Machine-learning estimates, not calculations

Q: What does ML-predicted r2SCAN+rVV10 give for I4/mcm Mo5Si3(101) on Pmc21 AlInN2(010) [wurtzite (10-10)] (remark: this method failed a lab check: work of separation)?
A: The work of separation is 2.97 J/m2.

Q: What does ML-predicted r2SCAN+rVV10 give for Ag(001) on MgAl2O4(001) (spinel structure) (remark: this method failed a lab check: a work of adhesion's change between two substrates)?
A: The work of separation is 0.72 J/m2.

Task: estimate the ML-predicted r2SCAN+rVV10 result for a W2B (001) [I4/mcm]/AlP (100) [F-43m] junction (remark: this method failed a lab check: work of separation).
Answer: work of separation 4.09 J/m2

Q: What does ML-predicted r2SCAN+rVV10 give for a BeTe (100) [F-43m]/RbGeI3 (110) [Pm-3m] junction?
A: The work of separation is 0.3 J/m2.

Q: What does ML-predicted r2SCAN+rVV10 give for a Pd4S (100) [P-421c]/NiTe2 (0001) [P-3m1] junction?
A: The work of separation is 1.95 J/m2.

Q: What does ML-predicted r2SCAN+rVV10 give for a Co (10-11) [P63/mmc]/RuB2 (110) [Pmmn] junction?
A: The work of separation is 4.29 J/m2.

Task: estimate the ML-predicted r2SCAN+rVV10 result for a Na (110) [Im-3m]/WB2 (10-12) [P63/mmc] junction.
Answer: work of separation 1.53 J/m2

Q: What does ML-predicted r2SCAN+rVV10 give for a LuPd (100) [Pm-3m]/Na (100) [Im-3m] junction?
A: The work of separation is 1.37 J/m2.

Q: What does ML-predicted r2SCAN+rVV10 give for a Ti2GaC (10-10) [P63/mmc]/ZnCl2 (010) [Pna21] junction (remark: this method failed a lab check: work of separation)?
A: The work of separation is 0.93 J/m2.

Task: estimate the ML-predicted r2SCAN+rVV10 result for a Nb2B3 (010) [Cmcm]/Cu2CdSnTe4 (101) [I-42m] junction (remark: this method failed a lab check: work of separation).
Answer: work of separation 2.76 J/m2

Task: estimate the ML-predicted r2SCAN+rVV10 result for a Nb (110) [Im-3m]/HgCdO2 (100) [C2/m] junction (remark: this method failed a lab check: work of separation).
Answer: work of separation 3.66 J/m2

Q: What does ML-predicted r2SCAN+rVV10 give for a LaRu2 (100) [Fd-3m]/Bi2SiO5 (110) [Cmc21] junction (remark: this method failed a lab check: work of separation)?
A: The work of separation is 2.92 J/m2.

Q: What does ML-predicted r2SCAN+rVV10 give for P-3m1 ZrTe2(0001) on Pnma BaCO3(100) (remark: this method failed a lab check: work of separation)?
A: The work of separation is 0.26 J/m2.

Q: What does ML-predicted r2SCAN+rVV10 give for a ZnWO4 (110) [P2/c]/HfSiO4 (100) [I41/amd] junction?
A: The work of separation is 0.84 J/m2.

Q: What does ML-predicted r2SCAN+rVV10 give for a LaMg2 (100) [Fd-3m]/NdZn (111) [Pm-3m] junction?
A: The work of separation is 2.09 J/m2.

Q: What does ML-predicted r2SCAN+rVV10 give for a CoPt (100) [P4/mmm]/Na3AgO2 (001) [Ibam] junction (remark: this method failed a lab check: work of separation)?
A: The work of separation is 1.41 J/m2.

Q: What does ML-predicted r2SCAN+rVV10 give for P63mc Ru7B3(10-10) on P6/mmm ThNi2(10-10)?
A: The work of separation is 4.55 J/m2.

Task: estimate the ML-predicted r2SCAN+rVV10 result for a VH2 (110) [Fm-3m]/Rb2O (111) [Fm-3m] junction (remark: this method failed a lab check: work of separation).
Answer: work of separation 0.46 J/m2

Task: estimate the ML-predicted r2SCAN+rVV10 result for P63/mmc Ru(10-10) on I4/mmm TiGa3(112).
Answer: work of separation 4.33 J/m2

Q: What does ML-predicted r2SCAN+rVV10 give for Pnma ZrGe(110) on Pnma CaSnO3(100) (remark: this method failed a lab check: work of separation)?
A: The work of separation is 2.35 J/m2.

Q: What does ML-predicted r2SCAN+rVV10 give for a PtGe2 (010) [Pnnm]/PtSb (10-10) [P63/mmc] junction?
A: The work of separation is 1.29 J/m2.

Q: What does ML-predicted r2SCAN+rVV10 give for a V (100) [Im-3m]/FeB (110) [Pnma] junction?
A: The work of separation is 5.06 J/m2.

Task: estimate the ML-predicted r2SCAN+rVV10 result for a La (111) [Fm-3m]/YH2 (111) [Fm-3m] junction.
Answer: work of separation 1.81 J/m2

Q: What does ML-predicted r2SCAN+rVV10 give for a TbZn (100) [Pm-3m]/Ni3Si (110) [Pm-3m] junction?
A: The work of separation is 4.15 J/m2.

Task: estimate the ML-predicted r2SCAN+rVV10 result for a Ti (10-10) [P63/mmc]/ThOSe (001) [P4/nmm] junction (remark: this method failed a lab check: work of separation).
Answer: work of separation 1.88 J/m2

Q: What does ML-predicted r2SCAN+rVV10 give for P21/c Pt5Se4(001) on I-4 Ni3P(100)?
A: The work of separation is 1.87 J/m2.

Q: What does ML-predicted r2SCAN+rVV10 give for I4/mcm Hf2Si(101) on Fm-3m Al(110)?
A: The work of separation is 3.09 J/m2.

Q: What does ML-predicted r2SCAN+rVV10 give for a Nb3Au (100) [Pm-3n]/Sr3SnO (100) [Pm-3m] junction?
A: The work of separation is 2.5 J/m2.

Task: estimate the ML-predicted r2SCAN+rVV10 result for Cmce KO(110) on I41/amd YVO4(100).
Answer: work of separation 0.96 J/m2

Q: What does ML-predicted r2SCAN+rVV10 give for a Ho (0001) [P63/mmc]/ThSiO4 (100) [I41/amd] junction (remark: this method failed a lab check: work of separation)?
A: The work of separation is 1.8 J/m2.

Task: estimate the ML-predicted r2SCAN+rVV10 result for an Ir2Si (001) [Pnma]/Pt2B (0001) [P63/mmc] junction.
Answer: work of separation 3.6 J/m2

Q: What does ML-predicted r2SCAN+rVV10 give for a Cr3Si (100) [Pm-3n]/Nb2AlC (0001) [P63/mmc] junction?
A: The work of separation is 5.12 J/m2.